A fitted model's guesses:

ML-r2SCAN with HSE06 band edges run on ordered Hf0.5Zr0.5O2 (space group P-1), Y_{Hf} (remark: further charges may be stable) finished: acceptor level (0/−) above Ev = 0.73 eV
ML-r2SCAN meta-GGA run on YAgSi (space group P63/mmc) finished: plasma frequency ωp = 2.36 eV
ML-r2SCAN with HSE06 band edges run on MgCO3 (space group R-3c), F on O's site (remark: further charges may be stable) finished: acceptor level (0/−) above Ev = 5.05 eV
ML-r2SCAN+rVV10 run on Sr2Ca3AsH7 (space group I-42m) finished: estimated band gap Eg = 1.99 eV
ML-r2SCAN+rVV10 run on (3 1 -1)-oriented Sr4Li5In10As7 surface (space group C2/m) finished: workfunction = 3.55 eV
ML-r2SCAN meta-GGA run on crystalline Ti3Fe on amorphous ZrO2 with 2 O/nm² between them (remark: a learned potential made the glass; this method failed a lab check) finished: gate electrode EWF = 3.55 eV
ML-r2SCAN meta-GGA run on amorphous Co88Al8Sr4 (remark: a learned potential made the glass; the modulus is about 15% above a fully relaxed glass's) finished: Young's modulus = 129 GPa
ML-r2SCAN meta-GGA run on Y2Rh2Pb (space group P42/mnm), Rh/Pb site exchange, charge: 0 finished: site-exchange energy for two neighboring atoms = 1.79 eV
ML-r2SCAN meta-GGA run on Y12SnO20 (space group I23), Y and Sn on each other's sites, charge: 0 finished: site-exchange energy for two neighboring atoms = 1.48 eV
ML-r2SCAN with HSE06's shift run on melt-quenched amorphous Si0.54Ca0.19La0.16Ge0.11O0.92N0.54 (remark: a learned potential made the glass; this method failed a lab check) finished: estimated Tauc gap = 4.67 eV
ML-PBEsol + SOC run on Ba4Mg3Pd2Pt6 (space group Pmm2) finished: resistivity ρ at 300 K = 24.7 μΩ cm
ML-r2SCAN with HSE06's shift run on non-crystalline germanium zinc tungsten silicon oxide (Zn/(Ge+Zn+W+Si) = 0.37, W/(Ge+Zn+W+Si) = 0.17, Si/(Ge+Zn+W+Si) = 0.06) (remark: a learned potential made the glass; this method failed a lab check) finished: estimated Tauc gap = 4.29 eV
ML-r2SCAN+rVV10 run on non-crystalline Te-Co-Se-Ge (28 at.% Co, 10 at.% Se and 9 at.% Ge, balance Te) (remark: a learned potential made the glass) finished: density = 5.87 g cm⁻³
ML-r2SCAN meta-GGA run on Cu3Se2 on AlGaN2(10-10) finished: specific interface energy γi = 1.61 J/m^2
ML-r2SCAN meta-GGA run on GdPt2In (space group P63/mmc) finished: shear modulus of elasticity = 40.2 GPa
ML-r2SCAN+U run on Mg3Bi4 (space group P4/m) finished: bulk modulus K = 36.5 GPa